{"formula": "LaNi3S4", "sg": "Pm-3n", "case": "(211) facet", "xc": "an ML model of the study of adsorption in HSE06+D4 (starting from r2SCAN's structures)", "energy of adsorption of hydrogen from D4-corrected HSE06 [eV]": -0.31}
{"formula": "NbRu2Ir", "sg": "Imm2", "xc": "ML-r²SCAN", "compression modulus [GPa]": 306}
{"formula": "β-Ga2O3/β-(AlxGa1−x)2O3 (x = 0.125) heterostructure, (−201) orientation, at the in-plane lattice constant of β-ScYO3", "xc": "an ML model of a dielectric-dependent hybrid + SOC", "remark": "this method failed a lab check", "VBO (β-Ga2O3 − β-Al0.25Ga1.75O3) [eV]": 0.00}
{"formula": "Li3ScMo2Ir6", "sg": "P-3m1", "xc": "ML-r2SCAN+rVV10", "predicted bandgap [eV]": 0.00}
{"formula": "rhombohedral PtTe(0001)/orthorhombic NiSi(011) stack", "xc": "ML-r2SCAN+rVV10", "remark": "this method failed a lab check", "work of separation (WoS) [J/m2]": 1.22}
{"formula": "ordered FrSn3Bi3Te4.5S4.5", "sg": "P3m1", "case": "(0001) facet", "xc": "ML-r2SCAN+rVV10", "WF [eV]": 2.88}
{"formula": "PdPt6Ge", "sg": "Fmmm", "xc": "ML-r²SCAN", "formation energy from the elements [eV/atom]": -0.12}
{"formula": "SrLaCrMoO6", "sg": "Pc", "xc": "ML-HSE", "high-frequency dielectric constant": 5.61}
{"formula": "melt-quenched amorphous Te0.74Ca0.26O1.468N0.181", "xc": "ML-r²SCAN", "remark": "a learned potential made the glass", "static relative permittivity εr": 17.0}
{"formula": "TiSb2 on Si(110)", "xc": "ML-r2SCAN with HSE06 band edges", "remark": "this method failed a lab check", "Schottky barrier height for electrons [eV]": 0.45}
{"formula": "In0.25Al0.4375Ga0.3125N/AlN heterostructure, (0001) orientation, at the in-plane lattice constant of ZnO", "xc": "ML-HSE06 + SOC", "remark": "this method failed a lab check", "CBO (AlN − In0.25Al0.4375Ga0.3125N) [eV]": 1.47}
{"formula": "ZnSnAs2 (zinc tin arsenide)", "sg": "I-42d", "case": "Zn vacancy hopping, ion charge: 2, path: the easiest", "xc": "ML-HSE06 on a learned potential's paths", "activation energy for migration [eV]": 1.77}
{"formula": "V3Ga2Cu2O", "sg": "Pccm", "xc": "ML-r2SCAN, quasi-harmonic to first order", "r2SCAN-calculated average linear thermal expansivity at room temperature [ppm/K]": 12.1}
{"formula": "a-Mn54Ba29B17", "xc": "ML-r²SCAN", "remark": "a learned potential made the glass", "formation energy [eV/atom]": 0.07}
{"formula": "melt-quenched amorphous 45.9Al2O3·18La2O3·36.1SiO2", "xc": "ML-HSE", "remark": "a learned potential made the glass", "predicted bandgap with tail states [eV]": 5.49}
{"formula": "Rb4PbTiO6", "sg": "Amm2", "xc": "ML-r2SCAN+U", "predicted bandgap [eV]": 2.30}